Predictions of a model fitted to DFT

Task: estimate the ML-r2SCAN meta-GGA result for AlCZr4 [Imma, orthorhombic].
Answer: formation energy -0.50 eV per atom

Task: estimate the ML-r²SCAN+rVV10 result for BaV2O6 [Pbcn].
Answer: formation energy -2.85 eV per atom

Q: What does ML-r2SCAN meta-GGA give for Er20Pt54RhRu5 [I4, tetragonal]?
A: The formation energy is -1.01 eV per atom.

Task: estimate the ML-r²SCANh result for AlAuCd2S4 [I-42m, tetragonal].
Answer: formation energy -0.79 eV per atom

Task: estimate the ML-r²SCAN+U result for Mg2MoO4 [Pbca, orthorhombic].
Answer: formation energy -2.57 eV per atom

Q: What does ML-r²SCAN+rVV10 give for K12OS5 [P-62m, hexagonal]?
A: The formation energy is -1.24 eV per atom.

Q: What does ML-r²SCAN+rVV10 give for K3O8Sc4 [C2/m, monoclinic]?
A: The formation energy is -3.00 eV per atom.

Q: What does ML-r²SCAN+U give for Ga2Te3 [Immm, orthorhombic]?
A: The formation energy is -0.31 eV per atom.

Q: What does ML-r²SCAN+rVV10 give for CeSb2 [Cmce, orthorhombic]?
A: The formation energy is -0.97 eV per atom.

Task: estimate the ML-r2SCAN meta-GGA result for Nb9Cu7Ag5 [P3m1].
Answer: formation energy 0.08 eV per atom

Task: estimate the ML-r²SCAN+U result for F6LaLiNi [P4_2nm, tetragonal].
Answer: formation energy -3.43 eV per atom

Q: What does ML-r2SCAN meta-GGA give for Ga5Al7O17 [Cm]?
A: The formation energy is -2.74 eV per atom.